Estimates, from a fitted model

Columns: ML-estimated bulk modulus [GPa]; ML-estimated thermal conductivity [W/(m K)]; ML-estimated mean atomic volume [Å³]
CrTe$_4$Nb is 38.5, 2.84, 26
ZnB4N4F2 is 55, 7.6, 11.3
Gd$_{1.8}$Ho$_{0.2}$Cl$_3$ is 36.3, 1.16, 27
GdAl$_6$ is 74, 25.7, 19.2
In2Ti2O7 is 207, 2.46, 11.3
Cu0.6F4Na2Zn0.4 is 54, 2.09, 12.2
Hf2SN2 is 179, 11.2, 14.2
NiH$_2$SeO$_5$ is 54, 3.06, 10.3